Estimates, from a fitted model

Columns: ML-estimated unit-cell parameter a [ångströms]; ML-estimated temperature of fusion [kelvins]; ML-estimated highest phonon frequency [THz]
Cr$_{4}$InAgSe$_{8}$ (F-43m, cubic) is 10.65, 1368, 8.9
Mn$_{0.76}$Ni$_{0.24}$ZrF$_{6}$ (Fm-3m, cubic) is 8.91, 1328, 20
Sr2Ca2P2Se (I4/mmm) is 4.750, 1763, 9.7
Mn$_{3}$Zn$_{2}$As$_{2}$O$_{2}$ (I4/mmm, tetragonal) is 3.830, 1348, 13
Ba$_{2}$GaSbO$_{6}$ (Fm-3m, cubic) is 7.80, 1902, 22
La$_{0.7}$Y$_{0.3}$ (P6/mmm, hexagonal) is 4.424, 1233, 4.1
Cl6KRb2Tb (#225) is 10.70, 1078, 8.4
Ba$_{12}$Sr$_{3}$Ge$_{4}$ (I-43d, cubic) is 11.06, 960, 3.8